# Output of a DFT surrogate (not first-principles results)

ML-r2SCAN with HSE06's shift gives 86.3SiO2-5.3Lu2O3-8.4TeO2 glass (mol%) (remark: a learned potential made the glass; this method failed a lab check) a predicted optical band gap (Tauc) of 5.1 eV.